| Crystal | Symmetry | Method | Result |
|---|---|---|---|
| P42/mnm GeO2(110) on P-3m1 HfS2(0001) | - | ML-r²SCAN+rVV10 with HSE06 band edges | conduction-band offset (GeO2 minus HfS2) -0.68 eV |
| YAu2In | Fm-3m | ML-r2SCAN | modulus of hydrostatic compression 103 GPa |
| Mo3Ru2Fe | P4/mmm, #123 | ML-r2SCAN | TD 434 K |
| Ba3Al4O9 | R32, #155 | ML-r2SCAN | highest e31,f under substrate clamping 0.301 C/m2 |
| ZnInSnCl5 | C2/c, #15 | ML-r²SCAN+rVV10 shifted to the HSE06 gap | direct absorption onset at α = 10 μm⁻¹ 4.15 eV |
| PbLa2O4(100) surface | Ama2, #40 | ML-r2SCAN | estimated E_gap at the surface 3.00 eV |
| Ce18Sn9Te9As8 | C2/m, #12 | ML-r²SCAN+rVV10 | volume-normalised absorption cross-section of a small spherical particle in water over 400–700 nm 11.8 μm²/μm³ |
| La21Hg9B12W2 | Cmm2 | ML-r2SCAN | C11 92 GPa |